Surrogate-model predictions (not calculations):

Sr2Co3RhSi4 (Pmm2)
functional: ML-DFT (r2SCAN)
ρλ along the worst axis: 34 ×10⁻¹⁶ Ω m²

ordered ZnCrIn0.4Ga0.6 (P2_1)
functional: ML-DFT (r2SCAN)
ρλ along the worst axis: 62 ×10⁻¹⁶ Ω m²